## Pnma Co2Si(001) on Pnma Sr3SiO(010)
ML-r²SCAN+rVV10 with HSE06 band edges results
remark: this method failed a lab check
Schottky barrier Φn: 1.0 eV

## Hf(0001)/BP(111)B contact
ML-r²SCAN+rVV10 with HSE06 band edges results
remark: this method failed a lab check
Schottky barrier Φn: 0.8 eV

## P63/mmc Cr2AlC(0001) on Pbcm PbO(100)
ML-r²SCAN+rVV10 with HSE06 band edges results
remark: this method failed a lab check
Schottky barrier Φn: 0.5 eV

## Ba2Nb5O9(001)/cubic CdSe(110) contact, lattice match 2
ML-r²SCAN+rVV10 with HSE06 band edges results
remark: this method failed a lab check
Schottky barrier Φn: -0.3 eV

## Ir(100)/Ba2HfS4(001) contact
ML-r²SCAN+rVV10 with HSE06 band edges results
remark: this method failed a lab check
Schottky barrier Φn: -0.7 eV

## Ir(100)/LuNiSb(110) contact
ML-r²SCAN+rVV10 with HSE06 band edges results
remark: this method failed a lab check
Schottky barrier Φn: 0.3 eV

## Sn(110)/AlNbO4(110) contact
ML-r²SCAN+rVV10 with HSE06 band edges results
remark: this method failed a lab check
Schottky barrier Φn: 1.2 eV

## Fm-3m NbC(100) on Fm-3m MnO(100)
ML-r²SCAN+rVV10 with HSE06 band edges results
remark: this method failed a lab check
Schottky barrier Φn: 1.1 eV

## Pd5B2(100)/Y2MoO6(110) contact
ML-r²SCAN+rVV10 with HSE06 band edges results
remark: this method failed a lab check
Schottky barrier Φn: 0.4 eV

## ScSe(100)/TiO2(100) (P42/mnm) contact, lattice match 3
ML-r²SCAN+rVV10 with HSE06 band edges results
remark: this method failed a lab check
Schottky barrier Φn: 0.5 eV

## ZrSiSe(001)/CaIn2P2(0001) contact
ML-r²SCAN+rVV10 with HSE06 band edges results
remark: this method failed a lab check
Schottky barrier Φn: 1.1 eV

## Ni3Sn4(001)/BaSnO3(110) contact
ML-r²SCAN+rVV10 with HSE06 band edges results
remark: this method failed a lab check
Schottky barrier Φn: -0.4 eV